# Predictions of a model fitted to DFT for materials that may not exist (not first-principles results)

With ML-r2SCAN+rVV10, we obtain for monoclinic C10H10N2O2 (#4) a hole mass of 5.7 m_e.
Calculations on tetragonal Ru2Ba6NH12F (#128) with ML-DFT-r2SCAN yield a hole mass of 9.5 m_e.
Calculations on Zn3SN4 (Pmn21) with ML-DFT-r2SCAN yield a hole mass of 1.29 m_e.
Calculations on trigonal Ca4NH5 (#164) with ML-r2SCAN+rVV10 yield a hole mass of 1.16 m_e.
With ML-DFT-r2SCAN, we obtain for orthorhombic Bi2Ag4O5 (#52) a hole mass of 3.24 m_e.
Calculations on CsV2SbO8 (P-3) with ML-DFT-r2SCAN yield a hole mass of 5.5 m_e.
With ML-r2SCAN+U, we obtain for rhombohedral TlLuRb2F6 (#166) a hole mass of 2.97 m_e.
With ML-r2SCAN+rVV10, we obtain for tetragonal ZnNaCl3 (#90) a hole mass of 3.8 m_e.